Properties predicted by machine learning for known or invented materials

1. Ag2HgGeTe2S2 (C2), Ga on Te's site, in the growth that favours it most: ML-r2SCAN+rVV10 with HSE06 band edges (remark: further charges may be stable) ΔE_f(q = -1) with the Fermi energy at the VBM 2.37 eV
2. BaBeF4 (Cmc2_1), aluminum at the beryllium position, optimal growth conditions for forming the defect: ML-r2SCAN with HSE06 band edges (remark: further charges may be stable) ΔE_f(q = -1) with the Fermi energy at the VBM 10.04 eV